ML estimates for real and hypothetical materials.

Within ML-r2SCAN meta-GGA, amorphous Ni₅₈Zr₄₂ (remark: a learned potential made the glass; the modulus is about 15% above a fully relaxed glass's) is found to have an elastic modulus (E) of 95 GPa.

amorphous 67.5SiO₂·29.1Al₂O₃·3.3Ga₂O₃ was studied in ML-r2SCAN+rVV10 (remark: a learned potential made the glass), where its elastic modulus (E) equals 89 GPa.

Within ML-r2SCAN+rVV10, amorphous Si₀.₈₃W₀.₁₇O₁.₈₃₁N₀.₂₂₆ (remark: a learned potential made the glass) is found to have an elastic modulus (E) of 72 GPa.

Within ML-r2SCAN+rVV10, amorphous B25N26H28Si21 at 1.845 g/cm³ (remark: a learned potential made the glass) is found to have an elastic modulus (E) of 74 GPa.

amorphous 43.8Nb₂O₅·54HfO₂·2.2Bi₂O₃ was studied in ML-r2SCAN+rVV10 (remark: a learned potential made the glass), where its elastic modulus (E) equals 90 GPa.

Within ML-r2SCAN+rVV10, amorphous 59ZnO·41HfO₂ (remark: a learned potential made the glass) is found to have an elastic modulus (E) of 112 GPa.

amorphous Hf₀.₆₄La₀.₃₆O₀.₃₁₇N₁.₀₀₂ was studied in ML-r2SCAN+rVV10 (remark: a learned potential made the glass), where its elastic modulus (E) equals 116 GPa.

amorphous Mo₄₉B₂₉N₂₂ was studied in ML-r2SCAN meta-GGA (remark: a learned potential made the glass; the modulus is about 15% above a fully relaxed glass's), where its elastic modulus (E) equals 250 GPa.

amorphous Ge₄₀As₂₂Se₃₈ was studied in ML-r2SCAN+rVV10 (remark: a learned potential made the glass), where its elastic modulus (E) equals 32.0 GPa.

amorphous Si86Hf14 oxide was studied in ML-r2SCAN+rVV10 (remark: a learned potential made the glass), where its elastic modulus (E) equals 69 GPa.

Within ML-r2SCAN+rVV10, amorphous Ti53Ta37Ge10 oxide (remark: a learned potential made the glass) is found to have an elastic modulus (E) of 99 GPa.

amorphous 82.4SiO₂·12.4Li₂O·5.3Y₂O₃ was studied in ML-r2SCAN+rVV10 (remark: a learned potential made the glass), where its elastic modulus (E) equals 69 GPa.

amorphous Al58B30Ta8Zr4 was studied in ML-r2SCAN meta-GGA (remark: a learned potential made the glass; the modulus is about 15% above a fully relaxed glass's), where its elastic modulus (E) equals 146 GPa.

amorphous 55.2ZnO·19.9ZrO₂·10.5B₂O₃·14.4SnO₂ was studied in ML-r2SCAN+rVV10 (remark: a learned potential made the glass), where its elastic modulus (E) equals 102 GPa.

amorphous Si70In17Al13 oxide was studied in ML-r2SCAN+rVV10 (remark: a learned potential made the glass), where its elastic modulus (E) equals 72 GPa.

amorphous 71TiO₂·29Sc₂O₃ was studied in ML-r2SCAN+rVV10 (remark: a learned potential made the glass), where its elastic modulus (E) equals 131 GPa.

Within ML-r2SCAN+rVV10, amorphous Al₀.₇₃P₀.₂₂B₀.₀₅O₁.₄₇₄N₀.₁₆₄ (remark: a learned potential made the glass) is found to have an elastic modulus (E) of 130 GPa.

amorphous Te₉Se₉₁ was studied in ML-r2SCAN+rVV10 (remark: a learned potential made the glass), where its elastic modulus (E) equals 12.3 GPa.

amorphous 69.3SnO₂·24.8In₂O₃·5.9Al₂O₃ was studied in ML-r2SCAN+rVV10 (remark: a learned potential made the glass), where its elastic modulus (E) equals 122 GPa.

Within ML-r2SCAN+rVV10, amorphous Ge₂₈As₄₄Te₆S₂₂ (remark: a learned potential made the glass) is found to have an elastic modulus (E) of 32.5 GPa.

amorphous As₄₃Sb₂₃Se₃₄ was studied in ML-r2SCAN+rVV10 (remark: a learned potential made the glass), where its elastic modulus (E) equals 21.9 GPa.

amorphous 67.5HfO₂·32.5Al₂O₃ was studied in ML-r2SCAN+rVV10 (remark: a learned potential made the glass), where its elastic modulus (E) equals 156 GPa.

amorphous Ta₀.₈₉Ti₀.₁₁O₁.₀₄₉N₀.₉₃ was studied in ML-r2SCAN+rVV10 (remark: a learned potential made the glass), where its elastic modulus (E) equals 142 GPa.

amorphous 75SiO₂·19ZnO·6GeO₂ was studied in ML-r2SCAN+rVV10 (remark: a learned potential made the glass), where its elastic modulus (E) equals 61 GPa.